compound  space group  method  cohesive energy [eV/atom]
triclinic F4I3Mn  P-1  ML-r2SCAN+rVV10  3.06